Machine-learning estimates, not calculations

## Pnma NiGe(001) on P-31m CaSb2O6(10-11)
ML-r²SCAN+rVV10 results
remark: this method failed a lab check: work of separation
ideal work of separation (W_sep): 1.4 J m-2

## P-3m1 PtSe2(0001)/P6_3/mmc Cr2AlC(0001) stack
ML-r²SCAN+rVV10 results
ideal work of separation (W_sep): 2.36 J m-2

## Pnma Pd3B(001)/P6/mmm YSi2(10-11) stack
ML-r²SCAN+rVV10 results
ideal work of separation (W_sep): 2.84 J m-2

## Fm-3m YB12(111)/Pnnm PtGe2(101) stack
ML-r²SCAN+rVV10 results
ideal work of separation (W_sep): 2.45 J m-2

## Fm-3m HoS(100) on Pnma NaMgF3(101)
ML-r²SCAN+rVV10 results
remark: this method failed a lab check: work of separation
ideal work of separation (W_sep): 1.16 J m-2

## Pm-3m TbMg(110)/P6/mmm YB2(10-10) stack
ML-r²SCAN+rVV10 results
ideal work of separation (W_sep): 3.08 J m-2

## Fd-3m ZrMo2(111)/Fm-3m LaH2(111) stack
ML-r²SCAN+rVV10 results
ideal work of separation (W_sep): 2.45 J m-2

## I4/mmm NbGa3(101)/I4/mcm Mo5Si3(101) stack
ML-r²SCAN+rVV10 results
ideal work of separation (W_sep): 3.92 J m-2